amorphous 46Al2O3·51.1HfO2·2.9SiO2 / ML-DFT (r2SCAN) (remark: a learned potential made the glass) / static dielectric constant 12.2
amorphous In46Sn34Si20 oxide / ML-DFT (r2SCAN) (remark: a learned potential made the glass) / static dielectric constant 13.0
amorphous 33.3In2O3·58.2ZnO·8.5La2O3 / ML-DFT (r2SCAN) (remark: a learned potential made the glass) / static dielectric constant 16.2
amorphous 72GeO2·28SnO2 / ML-DFT (r2SCAN) (remark: a learned potential made the glass) / static dielectric constant 8.2
amorphous Si70Zr18Ba12 oxynitride with 12% N / ML-DFT (r2SCAN) (remark: a learned potential made the glass) / static dielectric constant 8.1
amorphous 79.5ZrO2·16.9Ta2O5·3.6Bi2O3 / ML-DFT (r2SCAN) (remark: a learned potential made the glass) / static dielectric constant 22.9
amorphous Ta46Si39La9Li6 oxide / ML-DFT (r2SCAN) (remark: a learned potential made the glass) / static dielectric constant 11.1
a-Ag38Te21Se41 / ML-DFT (r2SCAN) (remark: a learned potential made the glass) / static dielectric constant 25.5
amorphous 53HfO2·27SnO2·15ZnO·5WO3 / ML-DFT (r2SCAN) (remark: a learned potential made the glass) / static dielectric constant 17.0
amorphous Si57Hf29Al14 oxynitride with 50% N / ML-DFT (r2SCAN) (remark: a learned potential made the glass) / static dielectric constant 11.1
a-Ge29Se71 / ML-DFT (r2SCAN) (remark: a learned potential made the glass) / static dielectric constant 7.7
amorphous Si90B10 at 2.411 g/cm³ / ML-DFT (r2SCAN) (remark: a learned potential made the glass) / static dielectric constant 18.6
amorphous 60Al2O3·27.2TiO2·12.8HfO2 / ML-DFT (r2SCAN) (remark: a learned potential made the glass) / static dielectric constant 12.0
amorphous Ge26Te47Se27 / ML-DFT (r2SCAN) (remark: a learned potential made the glass) / static dielectric constant 17.3
amorphous 54Ga2O3·46Al2O3 / ML-DFT (r2SCAN) (remark: a learned potential made the glass) / static dielectric constant 10.1
amorphous Hf61Zr39 oxynitride with 81% N / ML-DFT (r2SCAN) (remark: a learned potential made the glass) / static dielectric constant 28.2